{"compound": "Cu(111) (Fm-3m) on a NiBr2(0001) (R-3m) substrate", "method": "ML-r2SCAN+rVV10", "interfacial dipole [eV]": 0.1}
{"compound": "V2Co2RhPtAl2", "space_group": "P-4m2", "method": "ML-DFT-r2SCAN", "stiffness matrix element C66 [GPa]": 48}